# A fitted model's guesses for real and hypothetical materials (not first-principles results)

K3Nb2AsSe11 [Cc]
functional: ML-HSE06
predicted band gap E_g: 1.88 eV

Pd4Ag3Bi [I4/mmm]
functional: ML-HSE06
predicted band gap E_g: 0.00 eV

Tl2LiZn4InF12 [P42/m]
functional: ML-HSE06
predicted band gap E_g: 4.24 eV

HgGa2Se2S2 [P1]
functional: ML-HSE06
predicted band gap E_g: 2.27 eV

MgBi16Ge7Te32 [I-4]
functional: ML-HSEsol
predicted band gap E_g: 0.62 eV

Ga6Te5Se [P-1]
functional: ML-HSEsol
predicted band gap E_g: 1.47 eV

BaCo2F6 [P-1]
functional: ML-HSE06
predicted band gap E_g: 4.91 eV

Mg2GeB2O7 [Imm2]
functional: ML-HSE06
predicted band gap E_g: 5.38 eV

Sn12IrF3 [R-3m]
functional: ML-HSE06
predicted band gap E_g: 0.00 eV

Co2Ge3S8 [P-4]
functional: ML-HSE06
predicted band gap E_g: 2.71 eV

Mn2GeO6 [P-31m]
functional: ML-HSE06
predicted band gap E_g: 2.82 eV

BaSr4C9 [C2]
functional: ML-DD-r²SCANH with spin-orbit coupling
predicted band gap E_g: 2.16 eV

RbAgS [Cmcm]
functional: ML-HSE06
predicted band gap E_g: 3.05 eV

TiTaN [P4/mmm]
functional: ML-HSE06
predicted band gap E_g: 0.00 eV

LaCeO2Br2 [P4mm]
functional: ML-DD-r²SCANH with spin-orbit coupling
predicted band gap E_g: 3.89 eV

Mg2CrV3O11 [P-1]
functional: ML-HSE06
predicted band gap E_g: 3.58 eV